| Formula | Space group | Functional | Refractive index at long wavelengths |
|---|---|---|---|
| monoclinic In2Ga3H36C12N | P21/c, no. 14 | ML-r2SCAN+rVV10 shifted to the HSE06 gap | 1.68 |
| monoclinic Ra3As4P2O18 | Cm, no. 8 | ML-r2SCAN shifted to the HSE06 gap | 1.68 |
| rhombohedral Cu5V(AsO4)6 | R3, no. 146 | ML-r2SCAN+U shifted to the HSE06 gap | 2.34 |
| Pd2Ba2O3S | C2 | ML-r2SCAN+rVV10 shifted to the HSE06 gap | 2.35 |
| AlZrBr7 | Pc | ML-r2SCAN+rVV10 shifted to the HSE06 gap | 1.90 |
| orthorhombic Sr2CdSbAs | Cmc21, no. 36 | ML-r2SCAN+rVV10 shifted to the HSE06 gap | 3.07 |
| triclinic N26H36NiSe4P2 | P-1, no. 2 | ML-r2SCAN+rVV10 shifted to the HSE06 gap | 1.76 |
| Cs3BaCa2H9 | P-3m1 | ML-r2SCAN shifted to the HSE06 gap | 1.76 |
| tetragonal Pb3SiTe4 | P4/mmm, no. 123 | ML-r2SCAN+rVV10 shifted to the HSE06 gap | 5.11 |
| orthorhombic Li4Sr2ThN4 | Immm, no. 71 | ML-r2SCAN shifted to the HSE06 gap | 2.44 |
| orthorhombic CaLaCsS3 | Cmcm, no. 63 | ML-r2SCAN shifted to the HSE06 gap | 2.06 |
| Li2TcI2Cl4 | C2/m | ML-r2SCAN+rVV10 shifted to the HSE06 gap | 2.19 |